A fitted model's guesses (not simulated directly):

Calculations on a film of Ag(001) on ReB₂(101̄0) (rhenium diboride structure) with ML-r2SCAN+rVV10 (remark: this method failed a lab check) yield a work of separation of 2.7 J/m².